Surrogate-model predictions for real and hypothetical materials

SnCaBa [Pnma], Ca vacancy (V_Ca)
functional: ML-hybrid DFT (HSE06)
remark: further charges may be stable
E(0/+) - E_VBM: 0.06 eV